Estimates for ideal, clean interfaces

[ML-estimated r2SCAN+rVV10] Cmcm Zr3AlN(021) on I4/m Ga2Te5(121) (remark: this method failed a lab check: work of separation): ideal work of separation (W_sep) = 2.65 J/m²
[ML-estimated r2SCAN+rVV10] AgCuS(010) (Cmcm) covered by TaN(101̄0) (P6̄m2) (remark: this method failed a lab check: work of separation): ideal work of separation (W_sep) = 0.53 J/m²
[ML-estimated r2SCAN+rVV10] MgB₂(101̄0) (P6/mmm) covered by Ta(110) (Im3̄m): ideal work of separation (W_sep) = 5.62 J/m²
[ML-estimated r2SCAN+rVV10] CaHBr(001) (P4/nmm) covered by HfSiS(001) (P4/nmm) (remark: this method failed a lab check: work of separation): ideal work of separation (W_sep) = 0.24 J/m²
[ML-estimated r2SCAN+rVV10] TaS₃(101̄) (P2₁/m) covered by NbIr(101) (P4/mmm): ideal work of separation (W_sep) = 1.66 J/m²
[ML-estimated r2SCAN+rVV10] Zn₂PN₃(100) (Cmc2₁) covered by LaPb₃(110) (Pm3̄m) (remark: this method failed a lab check: work of separation): ideal work of separation (W_sep) = 1.1 J/m²
[ML-estimated r2SCAN+rVV10] Pd₃Sn(111) (Pm3̄m) covered by SrMg(100) (Pm3̄m): ideal work of separation (W_sep) = 2.23 J/m²
[ML-estimated r2SCAN+rVV10] As₂Se₃(010) (P2₁/c) covered by KDyS₂(101̄4) (R3̄m): ideal work of separation (W_sep) = 0.37 J/m²
[ML-estimated r2SCAN+rVV10] P63mc BeO(10-10) on P63/mmc LaSeF(10-10): ideal work of separation (W_sep) = 1.03 J/m²
[ML-estimated r2SCAN+rVV10] InAs(110) (F4̄3m) covered by SrAs(101̄0) (P6̄2m): ideal work of separation (W_sep) = 0.96 J/m²
[ML-estimated r2SCAN+rVV10] PdSi(111) (MnP type)/Re(0001) interface (remark: this method has passed no lab check, and failed one on pairs that react): separation work = 3.85 J/m²
[ML-estimated r2SCAN+rVV10] V₃Ge(100) (Pm3̄n) covered by ZrRh₃(111) (Pm3̄m): ideal work of separation (W_sep) = 4.51 J/m²
[ML-estimated r2SCAN+rVV10] TaNi₂(001) (I4/mmm) covered by Gd₂BiO₂(001) (I4/mmm): ideal work of separation (W_sep) = 2.7 J/m²
[ML-estimated r2SCAN+rVV10] P63/mmc V2AlC(0001) on Fm-3m NiSi2(111): ideal work of separation (W_sep) = 4.09 J/m²
[ML-estimated r2SCAN+rVV10] V₅Si₃(101) (I4/mcm) covered by VIr₃(111) (Pm3̄m): ideal work of separation (W_sep) = 5.21 J/m²
[ML-estimated r2SCAN+rVV10] Sr₃GaN₃(0001) (P6₃/m) covered by Nb₃Sn(111) (Pm3̄n) (remark: this method failed a lab check: work of separation): ideal work of separation (W_sep) = 3.43 J/m²
[ML-estimated r2SCAN+rVV10] HfO₂(100) (polar orthorhombic hafnia structure)/Pd(111) interface (remark: this method failed a lab check: a work of adhesion's change between two substrates): separation work = 1.32 J/m²
[ML-estimated r2SCAN+rVV10] Pm-3m NbIr3(111) on I4/mcm Hf2Ge(112): ideal work of separation (W_sep) = 4.58 J/m²
[ML-estimated r2SCAN+rVV10] Nb₅Te₄(110) (I4/m) covered by Nb(100) (Im3̄m): ideal work of separation (W_sep) = 2.1 J/m²
[ML-estimated r2SCAN+rVV10] Ir(111) (Fm3̄m) covered by CaAg(111) (Cmcm): ideal work of separation (W_sep) = 3.12 J/m²
[ML-estimated r2SCAN+rVV10] Ti₂AlN(0001) (P6₃/mmc) covered by FePt(100) (P4/mmm): ideal work of separation (W_sep) = 4.96 J/m²
[ML-estimated r2SCAN+rVV10] Pm-3m YPt3(110) on P4/nmm Bi2OS2(001) (remark: this method failed a lab check: work of separation): ideal work of separation (W_sep) = 1.84 J/m²
[ML-estimated r2SCAN+rVV10] SnWO₄(010) (Pnna) covered by Bi(011̄2) (R3̄m) (remark: this method failed a lab check: work of separation): ideal work of separation (W_sep) = 0.27 J/m²
[ML-estimated r2SCAN+rVV10] PdCoO₂(0001) (R3̄m) covered by TiSi₂(010) (Cmcm): ideal work of separation (W_sep) = 5.25 J/m²
[ML-estimated r2SCAN+rVV10] I4/mcm Mo5Si3(110) on Pm-3m TmAu(110): ideal work of separation (W_sep) = 3.01 J/m²
[ML-estimated r2SCAN+rVV10] FeNi₃(111) (Pm3̄m) covered by SrHg(111) (Pm3̄m): ideal work of separation (W_sep) = 2.19 J/m²
[ML-estimated r2SCAN+rVV10] LiBr(100) (Fm3̄m) covered by Ru(101̄0) (P6₃/mmc) (remark: this method failed a lab check: work of separation): ideal work of separation (W_sep) = 0.77 J/m²
[ML-estimated r2SCAN+rVV10] DyH₂(111) (Fm3̄m) covered by Sn(110) (I4₁/amd): ideal work of separation (W_sep) = 1.3 J/m²
[ML-estimated r2SCAN+rVV10] Al(111) (Fm3̄m) covered by Sr(101̄0) (P6₃/mmc): ideal work of separation (W_sep) = 1.42 J/m²
[ML-estimated r2SCAN+rVV10] PtSb(101̄0) (P6₃/mmc) covered by YAg(100) (Pm3̄m): ideal work of separation (W_sep) = 2.98 J/m²
[ML-estimated r2SCAN+rVV10] LaAsTe(100) (Pnma) covered by Ti₃AlN(100) (Pm3̄m) (remark: this method failed a lab check: work of separation): ideal work of separation (W_sep) = 2.11 J/m²
[ML-estimated r2SCAN+rVV10] PdHg(101) (P4/mmm) covered by CuS₂(100) (Pa3̄): ideal work of separation (W_sep) = 1.06 J/m²